Please note that all values here are machine-learned estimates of the indicated method's results, not actual calculations or measurements. Some random noise has been added.

Result for C on Si's site next to N on Si's site in diamond cubic Si (Fd-3m), surrogate hybrid DFT (HSE06) level, pairing energy (isolated defects minus complex) for neutral defects: 0.8 eV.
For the Be-Cu pair (Be_Si–Cu_Ge) in zinc-blende SiGe (an ordered alloy), the association energy (> 0 is attractive) for neutral pair from neutral constituents at the surrogate hybrid DFT (HSE06) level of theory is 0.8 eV.
Checked the surrogate hybrid DFT (HSE06) pairing energy (positive if bound) for neutral pair from neutral constituents for a Li–Ta defect pair (Liᵢ–Ta_Si) in Si and got 1.19 eV.
The trapping energy (energy released when the neutral cluster binds one more neutral interstitial) for the Cu interstitial bound to the vacancy-centred SnV cluster in α-germanium, according to surrogate hybrid DFT (HSE06), is 2.9 eV.
Note that the surrogate hybrid DFT (HSE06) total vacancy-dopant binding energy for the C2SiV complex in Ge (remark: all defects neutral) is 0.6 eV.
The neutral-interstitial binding energy obtained with surrogate hybrid DFT (HSE06) for one Ti atom in an interstitial position bound to the vacancy-dopant cluster B3V in diamond cubic Si is 3.76 eV.
Result for Hf_{Ge}-Si_{Ge} in α-germanium, surrogate hybrid DFT (HSE06) level, binding energy Eb (neutral defects, positive means attraction): 0.2 eV.
